Estimated by a model fitted to DFT

ML-predicted HSE06 gives the complex formed by the O self-interstitial and a Se-for-O substitution in C-type yttria a binding energy of the complex (energy released on pairing) for (Se<sub>O</sub>-O<sub>i</sub>)<sup>••••</sup> formed from Se<sub>O</sub><sup>••</sup> + O<sub>i</sub><sup>••</sup> of 1.81 eV.

ML-predicted HSE06 gives C on Al's site next to Y on Al's site in wurtzite AlN [P63mc] a binding energy of the complex (energy released on pairing) for (C<sub>Al</sub>-Y<sub>Al</sub>)<sup>••</sup> formed from C<sub>Al</sub><sup>••</sup> + Y<sub>Al</sub><sup>×</sup> of 0.72 eV.

estimated HSE06 predicts that the complex formed by the N self-interstitial and a Ta-for-Ga substitution in wurtzite gallium nitride [P6<sub>3</sub>mc] has a binding energy of the complex (energy released on pairing) for p-type limit, E<sub>F</sub> = E<sub>v</sub> of -1.41 eV.

estimated HSE06 gives the complex formed by an O vacancy and a Be-for-Hf substitution in hafnia [Pca2<sub>1</sub>] a binding energy of the complex (energy released on pairing) for (Be<sub>Hf</sub>-V<sub>O</sub>)′ formed from Be<sub>Hf</sub>′′ + V<sub>O</sub><sup>•</sup> of 1.2 eV.

ML-predicted HSE06 gives B on Ge's site next to Pd on Si's site in zinc-blende SiGe [F-43m] (an ordered alloy) a binding energy of the complex (energy released on pairing) for (B<sub>Ge</sub>-Pd<sub>Si</sub>)′′ formed from B<sub>Ge</sub>′ + Pd<sub>Si</sub>′ of -0.29 eV.

surrogate HSE06 gives the complex formed by a Si-for-P substitution and a Ca-for-Ga substitution in 3C-gallium phosphide a binding energy of the complex (energy released on pairing) for (Ca<sub>Ga</sub>-Si<sub>P</sub>)<sup>×</sup> formed from Ca<sub>Ga</sub>′ + Si<sub>P</sub>′ + 2 h⁺ of 0.17 eV.

ML-HSE06 predicts that the complex formed by Fe in an interstitial position and a Te-for-Se substitution in 2H-tungsten diselenide [P6<sub>3</sub>/mmc] has a binding energy of the complex (energy released on pairing) for neutral defects of -0.03 eV.

estimated HSE06 gives the complex formed by a Cu-for-Sc substitution and a Ca-for-Sc substitution in cubic scandia a binding energy of the complex (energy released on pairing) for neutral defects of 0.96 eV.